Surrogate-model predictions

rutile titania (P4_2/mnm, #136), substitutional F impurity at the O site adjacent to interstitial vanadium by ML-DFT-HSE06 -> complex binding energy ((F_O-vanadium_i)^0 from F_O^0 + vanadium_i^0, energy released on pairing) 0.15 eV
4H-SiC, P-on-Si substitution immediately neighbouring an interstitial K atom by ML-HSE06 -> fixed-charge binding energy (q = 0) 0.26 eV
In0.5Ga0.5As, with In and Ga in alternate (001) planes (the real alloy is mostly random), Sr on the Ga sublattice as a nearest neighbour of W at a site normally held by In by estimated HSE06 -> binding energy of the complex formed via Sr_Ga(-1) + W_In(+2) → Sr_Ga–W_In(+1) 0.63 eV
rutile GeO2 (P42/mnm), Al on Ge's site next to As on O's site by surrogate HSE06 -> binding energy (positive if they attract) (Fermi level at mid-gap) 0.18 eV
tungstenite (WS2) (P63/mmc), nearest-neighbour configuration of the F-on-S substitution and Ta on the W sublattice by ML-HSE06 -> binding energy (positive if they attract) (Fermi level at the valence band's top) 0.96 eV
hexagonal GaN, Mg on Ga's site next to Ti on Ga's site by ML-estimated HSE06 -> binding energy of the complex formed via Mg_Ga(-1) + Ti_Ga(+1) → Mg_Ga–Ti_Ga(0) 0.6 eV
monoclinic Ga2O3, scandium on the gallium site next to a hydrogen atom at an interstitial site by ML-HSE06 -> binding energy (positive if they attract) (Sc_Ga(0) + H_i(+1) → Sc_Ga–H_i(+1)) 0.09 eV
diamond cubic Si, P on Si's site next to interstitial Cu by ML-estimated HSE06 -> binding energy for P_Si(+1) + Cu_i(0) + e⁻ → P_Si–Cu_i(0) 0.45 eV
β-Si3N4 (P63/m), As_Si-P_N complex by surrogate HSE06 -> binding energy evaluated at the conduction band's bottom 0.76 eV
rhombohedral LaAlO3, I-on-O substitution as a nearest neighbour of Ta at a site normally held by Al by estimated HSE06 -> binding energy (positive if they attract) (Fermi level at the conduction band's bottom) 0.59 eV
Hf0.5Zr0.5O2 in hafnia's polar orthorhombic form, with Hf and Zr in alternate (001) planes, complex of Al in place of one Hf atom and Ti substituting for Zr by ML-predicted HSE06 -> pair binding energy (Al_Hf(+1) + Ti_Zr(+1) → Al_Hf–Ti_Zr(+2)) 0.24 eV
zinc-blende GaAs (F-43m), complex of the Na interstitial and one Cl atom in place of a host As atom at nearest-neighbour separation by ML-HSE06 -> Fermi-level-dependent binding energy at the conduction band's bottom 0.39 eV
Cu2O (Pn-3m), O vacancy and Hf at a site normally held by Cu on neighbouring sites by ML-estimated HSE06 -> complex binding energy for total charge 0 0.32 eV
fluorite CaF2, N_F substitutional defect and substitutional C on the Ca site side by side by ML-HSE06 -> binding energy of the complex formed via C_Ca(+2) + N_F(+2) → C_Ca–N_F(+4) 1.28 eV
wurtzite AlN (P63mc), complex of S at a N site and Sn at an Al site by ML-estimated HSE06 -> fixed-charge binding energy (q = 0) 1.12 eV
zinc-blende AlAs, first-neighbour pair formed by the Si_Al substitutional defect and the Mn_i defect by estimated HSE06 -> binding energy (positive if they attract) (Si_Al(+1) + Mn_i(+1) → Si_Al–Mn_i(+2)) -0.28 eV